Rough figures, taken from calculations and perturbed at random.

We consider the Ge-site P impurity in an a-Ti0.50(Si,Ge)0.50 film contacting Si0.5Ge0.5 (site 3 of sample 11, coordination shell of 1 Ti and 3 Ge), for which the approximate r2SCAN (VASP, relaxed) dopant segregation energy referenced to the bulk is about -1.12 eV.
The approximate DFT (r2SCAN) prediction for the Gibbs free energy of grain boundary segregation of P dissolved in Ti at 600 K is -0.86 eV.
Applied to the ZrNi–diamond (110) interface (remark: this method failed its lab check), approximate r2SCAN with HSE06 band edges gives the p-SBH as about 1.22 eV.
The value we adopt for the approximate r2SCAN+rVV10 with HSE06 band edges conduction band offset (top layer relative to the bottom layer) of 1L-BiTeBr/1L-WSe2 (remark: unreliable, as it has next to no gap) is about -1.63 eV.
The E_b (> 0 is attractive) for (Al_Zr–Mg_Hf)[−1] from Al_Zr[0] + Mg_Hf[−1] obtained with approximate PBE0 for the aluminum–magnesium complex (Al_Zr–Mg_Hf) in hafnium zirconate (Pc, alloy in an ordered configuration) (remark: the host may rearrange around Al_Zr–Mg_Hf(-1); Al_Zr–Mg_Hf can rearrange into a lower defect) is 1.0 eV.
Approximate DFT (r2SCAN) predicts the impurity-vacancy binding energy (positive for attraction) for vacancy-mediated rhenium diffusion on the ruthenium sublattice in hcp elemental ruthenium to be 0.04 eV.
For the germanium–nitrogen complex (Ge_Y–N_O) in C-type yttrium sesquioxide, the E_b (> 0 is attractive) for (Ge_Y–N_O)[−2] from Ge_Y[−1] + N_O[−1] at the approximate hybrid DFT (HSE06) level of theory is 0.7 eV.
The valence band offset (Si0.5Ge0.5 relative to Si) obtained with approximate hybrid DFT (HSE06) for the interface of Si0.5Ge0.5 on Si(110) (remark: the alloy is an ordered stand-in) is 0.4 eV.
